CrCu4Te4 (I-42m, #121) was studied in ML-HSE06 hybrid DFT, where its estimated band gap E_g equals 0.0 eV.